Machine-learning estimates, not calculations

CoPt (100) on top of IrO2 (110) by ML-r2SCAN+rVV10 => ideal work of separation (W_sep) 2.71 J m-2
Hf3Si2 (111) on top of tetragonal YSi2 (101) by ML-r2SCAN+rVV10 => ideal work of separation (W_sep) 3.3 J m-2
Fm-3m ZrB12(100) on P63mc InN(10-10) by ML-r2SCAN+rVV10 (remark: this method failed a lab check: work of separation) => ideal work of separation (W_sep) 2.33 J m-2
ScPt3 (100) on top of AgCu2PS4 (010) by ML-r2SCAN+rVV10 (remark: this method failed a lab check: work of separation) => ideal work of separation (W_sep) 1.82 J m-2
Pnma AlO2H(100) on P21/c La2Si2O7(001) by ML-r2SCAN+rVV10 => ideal work of separation (W_sep) 0.93 J m-2
WB (001) on top of AlGaN2 (010) [wurtzite (10-10)] by ML-r2SCAN+rVV10 (remark: this method failed a lab check: work of separation) => ideal work of separation (W_sep) 2.27 J m-2
AgLaOS (102) on top of cubic SrZrO3 (110) by ML-r2SCAN+rVV10 => ideal work of separation (W_sep) 1.23 J m-2
P6/mmm MgB2(10-11) on Fd-3m NdPt2(110) by ML-r2SCAN+rVV10 => ideal work of separation (W_sep) 2.9 J m-2
ε-GaSe (0001) on top of Tb2O2Te (101) by ML-r2SCAN+rVV10 => ideal work of separation (W_sep) 0.42 J m-2
Fm-3m Ac(111) on I-42d SiO2(110) by ML-r2SCAN+rVV10 (remark: this method failed a lab check: work of separation) => ideal work of separation (W_sep) 2.49 J m-2
Fm-3m ScAs(100) on Cmcm ZrGe2(001) by ML-r2SCAN+rVV10 => ideal work of separation (W_sep) 1.44 J m-2
Pm-3m NiAl(110) on Pnma SrCaSi(001) by ML-r2SCAN+rVV10 (remark: this method failed a lab check: work of separation) => ideal work of separation (W_sep) 1.58 J m-2
Cr(110) on Al2O3(100) (β-gallia structure) by ML-r2SCAN+rVV10 (remark: this method failed a lab check: a work of adhesion's change between two substrates) => separation work 0.8 J m-2
Ir2Si (001) on top of CsO (011) by ML-r2SCAN+rVV10 (remark: this method failed a lab check: work of separation) => ideal work of separation (W_sep) 0.7 J m-2
ScPt (110) on top of Sr2NBr (0001) by ML-r2SCAN+rVV10 (remark: this method failed a lab check: work of separation) => ideal work of separation (W_sep) 0.49 J m-2
TaSi2 (0001) on top of LaZn5 (0001) by ML-r2SCAN+rVV10 => ideal work of separation (W_sep) 3.04 J m-2
SrTiO3 (100) on top of Cs2Se3 (010) by ML-r2SCAN+rVV10 => ideal work of separation (W_sep) 0.59 J m-2
Nb5Se4 (110) on top of HfC (100) by ML-r2SCAN+rVV10 => ideal work of separation (W_sep) 1.52 J m-2
K (110) on rock salt-type LiCl (001) by ML-r2SCAN+rVV10 (remark: this method failed a lab check: a work of adhesion's change between two substrates) => separation work 0.33 J m-2
hexagonal Co (0001) on top of Cs2TeBr6 (111) by ML-r2SCAN+rVV10 (remark: this method failed a lab check: work of separation) => ideal work of separation (W_sep) 0.94 J m-2
Pnma HfSi(001) on P63/mmc AlTi4N3(0001) by ML-r2SCAN+rVV10 => ideal work of separation (W_sep) 3.95 J m-2
SrTiO3 (100) on top of Ca3Ti2O7 (100) by ML-r2SCAN+rVV10 => ideal work of separation (W_sep) 2.93 J m-2
NbP (001) on top of ZrIr3 (100) by ML-r2SCAN+rVV10 => ideal work of separation (W_sep) 5.52 J m-2
Ba5Ta4O15 (0001) on top of SrZnO2 (001) by ML-r2SCAN+rVV10 => ideal work of separation (W_sep) 0.73 J m-2
Ca (110) on top of NbP (001) by ML-r2SCAN+rVV10 => ideal work of separation (W_sep) 2.34 J m-2
NaBr (110) on top of BaI2 (101) by ML-r2SCAN+rVV10 => ideal work of separation (W_sep) 0.32 J m-2
NbSi2 (10-10) on top of TiC (100) by ML-r2SCAN+rVV10 => ideal work of separation (W_sep) 2.64 J m-2
RbN3 (100) on top of Zr2N2S (0001) by ML-r2SCAN+rVV10 => ideal work of separation (W_sep) 0.53 J m-2
ZrRu (100) on top of HgF2 (111) by ML-r2SCAN+rVV10 (remark: this method failed a lab check: work of separation) => ideal work of separation (W_sep) 4.96 J m-2
AlTi4N3 (0001) on top of MgTiO3 (0001) by ML-r2SCAN+rVV10 (remark: this method failed a lab check: work of separation) => ideal work of separation (W_sep) 3 J m-2
SnSb2Te4 (0001) on top of AlTaO4 (001) by ML-r2SCAN+rVV10 => ideal work of separation (W_sep) 0.27 J m-2
Si3Ge (112) [diamond structure (110)] on top of BaSiN2 (010) by ML-r2SCAN+rVV10 => ideal work of separation (W_sep) 0.63 J m-2